Machine-learning estimates, not calculations

Compound  Space group  Case  Functional  Remark  Result
cassiterite (tin dioxide)  -  pair made of a Ca-on-Sn substitution and a Sb-on-Sn substitution (Ca_Sn–Sb_Sn)  ML-estimated HSE  shallow levels aren't counted  E_CBM - E(0/−1) 1.96 eV
m-hafnium oxide  -  pair made of a Br-on-O substitution and a Ti-on-Hf substitution (Br_O–Ti_Hf)  surrogate HSE  shallow levels aren't counted  E_CBM - E(0/−1) 0.68 eV
theta-alumina  C2/m  pair made of an As-on-Al substitution and a Si-on-Al substitution (As_Al–Si_Al)  ML-estimated HSE  shallow levels aren't counted  E_CBM - E(+2/+1) 3.9 eV
2H-molybdenum disulfide  P6_3/mmc  pair made of a F-on-S substitution and the Fe interstitial (F_S–Fe_i)  ML-predicted HSE  shallow levels aren't counted  E_CBM - E(0/−1) 0.1 eV
α-quartz SiO2  P3221  interstitial C next to interstitial vanadium (V, which isn't a vacancy)  ML-estimated HSE  shallow levels aren't counted  E_CBM - E(+4/+3) 7.12 eV
cubic Sc2O3  Ia-3  Be on Sc's site next to Ge on Sc's site  ML-predicted HSE  shallow levels aren't counted  E_CBM - E(−2/−4) 0.07 eV
fluorite ceria  -  pair made of a Mo-on-Ce substitution and an O monovacancy (Mo_Ce–V_O)  estimated HSE  shallow levels aren't counted  E_CBM - E(+2/+1) 0.77 eV
alpha-quartz GeO2  P3121  vacancy of O next to interstitial Li  ML-estimated HSE  shallow levels aren't counted  E_CBM - E(+3/+1) 3.46 eV
diamond-cubic germanium  Fd-3m  pair made of a substitutional C impurity and a substitutional Te impurity (C_Ge–Te_Ge)  ML-estimated HSE  shallow levels aren't counted  E_CBM - E(+2/+1) 0.38 eV
hexagonal gallium nitride  -  pair made of an Al-on-Ga substitution and a Mo-on-Ga substitution (Al_Ga–Mo_Ga)  estimated HSE  shallow levels aren't counted  E_CBM - E(+2/+1) 1.68 eV